Estimates for ideal, clean interfaces

Compound & Theory & Remark & Interface separation energy [J/m²] \\
\hline
MoP(10$\bar{1}$0) (P$\bar{6}$m2)/BiTaO$_4$(110) (Pnna) stack & ML-predicted r2SCAN+rVV10 & this method failed a lab check: work of separation & 1.21 \\
SiC(110) (F$\bar{4}$3m)/BeSe(110) (F$\bar{4}$3m) stack & ML-predicted r2SCAN+rVV10 & - & 1.64 \\
Ca$_2$Si(001) (Pnma)/CoF$_2$(101) (P4$_2$/mnm) stack & ML-predicted r2SCAN+rVV10 & - & 2.05 \\
V$_3$Si(110) (Pm$\bar{3}$n)/Nb$_3$Te(110) (Pm$\bar{3}$n) stack & ML-predicted r2SCAN+rVV10 & - & 4.95 \\
SrHg(111) (Pm$\bar{3}$m)/RhSi(111) (P2$_1$3) stack & ML-predicted r2SCAN+rVV10 & - & 2.17 \\
Fm-3m Co2FeAl(111) on Pm-3m TiRu(110) & ML-predicted r2SCAN+rVV10 & - & 4.33 \\
BaAg$_2$(011) (Imma)/Li(110) (Im$\bar{3}$m) stack & ML-predicted r2SCAN+rVV10 & - & 0.96 \\
BaCO$_3$(001) (Pnma)/KCuO$_2$(110) (Cmcm) stack & ML-predicted r2SCAN+rVV10 & - & 0.9 \\
TiSi$_2$(021) (Cmcm)/TbHg(110) (Pm$\bar{3}$m) stack & ML-predicted r2SCAN+rVV10 & - & 2.41 \\
Co$_2$MnSn(100) (Fm$\bar{3}$m)/SrF$_2$(111) (Fm$\bar{3}$m) stack & ML-predicted r2SCAN+rVV10 & this method failed a lab check: work of separation & 0.84 \\
TiAlN$_2$(001) (P4/mmm) [rock salt (100)]/KF(100) (Fm$\bar{3}$m) stack & ML-predicted r2SCAN+rVV10 & this method failed a lab check: work of separation & 0.62 \\
TmN(100) (Fm$\bar{3}$m)/RbDyO$_2$(10$\bar{1}$4) (R$\bar{3}$m) stack & ML-predicted r2SCAN+rVV10 & - & 1.05 \\
Cmc21 Bi2GeO5(100) on R-3m NaN3(01-12) & ML-predicted r2SCAN+rVV10 & - & 0.67 \\
W(110) (Im$\bar{3}$m)/BaMoO$_3$(100) (Pm$\bar{3}$m) stack & ML-predicted r2SCAN+rVV10 & - & 2.97 \\
Pnma ZrGe(001) on P42/mnm TaO2(110) & ML-predicted r2SCAN+rVV10 & - & 1.9 \\
IrGe(001) (Pnma)/FeRh(110) (Pm$\bar{3}$m) stack & ML-predicted r2SCAN+rVV10 & - & 3.17 \\